ML-r2SCAN gives Hf2PtNi3 [P1] a stiffness matrix element C13 of 137 GPa. ML-r2SCAN+rVV10 predicts that PdC10N2H10Cl2 [P-1] has a stiffness matrix element C13 of 10 GPa. ML-r2SCAN gives Y3Cu2Al3 [Cmcm] a stiffness matrix element C13 of 52 GPa. ML-r2SCAN predicts that Mn4ScAu4 [I4/mmm] has a stiffness matrix element C13 of 99 GPa. ML-r2SCAN gives Mn2CoSiIrPt4 [Cmce] a stiffness matrix element C13 of 168 GPa. ML-r2SCAN+U gives SrCo2Nb2O8 [I4_1/acd] a stiffness matrix element C13 of 82 GPa. ML-r2SCAN gives RbZr4InCu9Ni [C2] a stiffness matrix element C13 of 48 GPa. ML-r2SCAN gives YMg14Nb [Amm2] a stiffness matrix element C13 of 28 GPa. ML-r2SCAN predicts that ScMg11Hg [C2/m] has a stiffness matrix element C13 of 24 GPa. ML-r2SCAN+rVV10 predicts that C4H12V2O8P2In2 [P-1] has a stiffness matrix element C13 of 20 GPa. ML-r2SCAN gives La2CrF [P2/m] a stiffness matrix element C13 of 32 GPa. ML-r2SCAN predicts that LiGeSeS [P21] has a stiffness matrix element C13 of 15 GPa. ML-r2SCAN gives Ti12Zn5Bi [Immm] a stiffness matrix element C13 of 73 GPa. ML-r2SCAN+U predicts that Ba3NiSb2WO12 [P-3m1] has a stiffness matrix element C13 of 72 GPa. ML-r2SCAN predicts that Ni3MgAl2 [P4/mmm] has a stiffness matrix element C13 of 122 GPa. ML-r2SCAN predicts that Cs2U3O8(TeO3)2 [P-1] has a stiffness matrix element C13 of 14 GPa. ML-r2SCAN gives Ba3Sr6Mg [P21/m] a stiffness matrix element C13 of 4 GPa. ML-r2SCAN+rVV10 predicts that C4H12N6O3 [P-1] has a stiffness matrix element C13 of 13 GPa. ML-r2SCAN gives ZrCd3HgO6 [Pm] a stiffness matrix element C13 of 99 GPa. ML-r2SCAN+rVV10 predicts that Fe4H12Nb2O8P2Ni2 [P-1] has a stiffness matrix element C13 of 29 GPa. ML-r2SCAN gives Pd2SbAs2P [P21] a stiffness matrix element C13 of 78 GPa. ML-r2SCAN+U predicts that BaYGaO4 [I4mm] has a stiffness matrix element C13 of 97 GPa. ML-r2SCAN gives MoCoNiIr [Pmmm] a stiffness matrix element C13 of 199 GPa. ML-r2SCAN gives ScIrOsPd [Pmmm] a stiffness matrix element C13 of 181 GPa.